Surrogate-model predictions

ML-estimated r2SCAN+rVV10 run on HoAs (100)/PmPo (100) interface finished: work of separation per unit area = 1 J m⁻²
ML-estimated r2SCAN+rVV10 run on Im-3m Cs(100) on Pnma CaTiO3(010) (remark: this method failed a lab check: work of separation) finished: work of separation per unit area = 0.9 J m⁻²
ML-estimated r2SCAN+rVV10 run on LaSn₃ (110)/TaSi₂ (101̄0) interface finished: work of separation per unit area = 2.5 J m⁻²
ML-estimated r2SCAN+rVV10 run on Ni (111)/CaCO₃ (101̄4) interface (remark: this method failed a lab check: a work of adhesion's change between two substrates) finished: interface separation energy = 0.9 J m⁻²
ML-estimated r2SCAN+rVV10 run on ScAlO₃ (001)/cubic CdS (110) interface finished: work of separation per unit area = 0.8 J m⁻²
ML-estimated r2SCAN+rVV10 run on Fm-3m Co2MnSn(110) on P-4m2 HgCdTe2(100) [zincblende (110)] (remark: this method failed a lab check: work of separation) finished: work of separation per unit area = 1.3 J m⁻²
ML-estimated r2SCAN+rVV10 run on B₁₃C₂ (0001)/ScAl₃ (111) interface finished: work of separation per unit area = 3.5 J m⁻²
ML-estimated r2SCAN+rVV10 run on P4/mbm YB4(001) on Pm-3m LaSn3(100) finished: work of separation per unit area = 3.2 J m⁻²
ML-estimated r2SCAN+rVV10 run on V₂GaC (0001)/Cs₂PbCl₆ (100) interface (remark: this method failed a lab check: work of separation) finished: work of separation per unit area = 0.8 J m⁻²
ML-estimated r2SCAN+rVV10 run on Mg (101̄0)/Ti (0001) interface finished: work of separation per unit area = 2.5 J m⁻²
ML-estimated r2SCAN+rVV10 run on Pnma PdGe(111) on I4/mmm Pt2Si(101) finished: work of separation per unit area = 2.4 J m⁻²
ML-estimated r2SCAN+rVV10 run on WC (112̄0)/Sc₂C (0001) interface finished: work of separation per unit area = 3.7 J m⁻²
ML-estimated r2SCAN+rVV10 run on P63/mmc Pt2B(0001) on P42/mnm TaO2(100) finished: work of separation per unit area = 1.5 J m⁻²
ML-estimated r2SCAN+rVV10 run on Cu₂HgSiTe₄ (103)/LiI (110) interface finished: work of separation per unit area = 0.3 J m⁻²
ML-estimated r2SCAN+rVV10 run on Hf₅Si₃ (101̄0)/Si (110) interface (remark: this method failed a lab check: work of separation) finished: work of separation per unit area = 3.7 J m⁻²
ML-estimated r2SCAN+rVV10 run on trigonal La₂O₃ (0001)/RbHoS₂ (0001) interface finished: work of separation per unit area = 0.2 J m⁻²
ML-estimated r2SCAN+rVV10 run on Nb₃B₄ (001)/TiS₃ (101̄) interface (remark: this method failed a lab check: work of separation) finished: work of separation per unit area = 3.8 J m⁻²
ML-estimated r2SCAN+rVV10 run on hexagonal C (0001)/BaAgP (0001) interface (remark: this method failed a lab check: work of separation) finished: work of separation per unit area = 0.5 J m⁻²
ML-estimated r2SCAN+rVV10 run on CaH₂ (001)/MgGeP₂ (100) interface finished: work of separation per unit area = 0.8 J m⁻²
ML-estimated r2SCAN+rVV10 run on MoN (101̄0)/KI (100) interface (remark: this method failed a lab check: work of separation) finished: work of separation per unit area = 0.5 J m⁻²
ML-estimated r2SCAN+rVV10 run on Na₂S₅ (110)/InP (110) interface finished: work of separation per unit area = 0.5 J m⁻²
ML-estimated r2SCAN+rVV10 run on P4/nmm Ta2Se(001) on I4/mcm Fe2B(101) finished: work of separation per unit area = 1 J m⁻²
ML-estimated r2SCAN+rVV10 run on Pt₂Si (100)/tetragonal BaTiO₃ (100) interface (remark: this method failed a lab check: work of separation) finished: work of separation per unit area = 1.3 J m⁻²
ML-estimated r2SCAN+rVV10 run on Zr₅Ge₃ (0001)/Ge₄As₂Te₇ (0001) interface (remark: this method failed a lab check: work of separation) finished: work of separation per unit area = 2.5 J m⁻²